Crystal; Symmetry; Case; Functional; Remark; Result
Cu2Al2TeS3; C2, #5; C atom occupying a Te lattice site; ML-r2SCAN with HSE06 band edges; further charges may be stable; (0/-1) acceptor level above the valence band 0.50 eV
Nd10Mg12Mn5Ga18; Fm-3m, #225; -; ML-DFT (r2SCAN); -; compression modulus 61 GPa
ordered GaSb0.125As0.875; F-43m, #216; interstitial Na; an ML model of the study of a defect (r2SCAN, against HSE06's band edges); further charges may be stable; defect formation energy E_f (E_F at midgap, most favorable chemical potentials) 1.23 eV
TaC on Ge(001); -; -; ML-r2SCAN with HSE06 band edges; this method failed a lab check; barrier height Φ_Bn 0.60 eV